Output of a DFT surrogate for real and hypothetical materials.

We ran ML-r²SCAN on Ag2MnLa2Ca25Sr7 (space group Amm2) and found that its plasma frequency is 1.5 eV.
When PtZr2SrAs (space group P4/mmm) is calculated with ML-r²SCAN, the plasma frequency is 3.2 eV.
When Cu4TiSc3 (space group P4/mmm) is calculated with ML-r²SCAN, the plasma frequency is 4.1 eV.
We ran ML-r²SCAN on ScHfAl4 (space group F-43m) and found that its plasma frequency is 3.1 eV.
When ZnNi3Ta2 (space group P6_3/mmc) is calculated with ML-r²SCAN, the plasma frequency is 3.3 eV.
We ran ML-r²SCAN on Au5Pd3Ni2In6Sr5 (space group P-1) and found that its plasma frequency is 3.5 eV.
We ran ML-r²SCAN on Ga7InZr4Hf6N5 (space group Cm) and found that its plasma frequency is 3.0 eV.
We ran ML-r²SCAN on GaNi4Sc (space group F-43m) and found that its plasma frequency is 3.4 eV.
When Rh10Pd5Ag4V (space group C2/c) is calculated with ML-r²SCAN, the plasma frequency is 3.8 eV.
When Sc4Zr3MgAs7 (space group C2/m) is calculated with ML-r²SCAN, the plasma frequency is 3.6 eV.
We ran ML-r²SCAN on MnSc3Ga2 (space group Pmc21) and found that its plasma frequency is 1.7 eV.
We ran ML-r²SCAN on Y3CrTeSe (space group Cmmm) and found that its plasma frequency is 2.2 eV.
When HfBaSb2 (space group R-3m) is calculated with ML-r²SCAN, the plasma frequency is 2.2 eV.
When Co3B4 (space group P6_3/mmc) is calculated with ML-r²SCAN, the plasma frequency is 3.4 eV.
We ran ML-r²SCAN on LaMgPt2Zn2 (space group P-3m1) and found that its plasma frequency is 5.0 eV.
We ran ML-r²SCAN+rVV10 on Ta16RbSi4Te16 (space group P4/m) and found that its plasma frequency is 1.6 eV.
We ran ML-r²SCAN, from the Fermi surface on NbZrB4 (space group Cmmm) and found that its average unscreened plasma frequency is 5.5 eV.
When Al4AgZr4 (space group C2/m) is calculated with ML-r²SCAN, the plasma frequency is 2.9 eV.
We ran ML-r²SCAN+rVV10, from the Fermi surface on TiAg3S4 (space group P-43m) and found that its average unscreened plasma frequency is 1.8 eV.
We ran ML-r²SCAN on HfCMoAu (space group P-3m1) and found that its plasma frequency is 4.1 eV.
When Cu3LiSi (space group R3m) is calculated with ML-r²SCAN, the plasma frequency is 6.7 eV.
When Au2LaAs2 (space group Cmcm) is calculated with ML-r²SCAN, the plasma frequency is 4.5 eV.
We ran ML-r²SCAN+rVV10 on Y4La4Sr3Te11 (space group C2/m) and found that its plasma frequency is 3.6 eV.
We ran ML-r²SCAN+rVV10 on AlIn2MnS6 (space group C2/c) and found that its plasma frequency is 0.5 eV.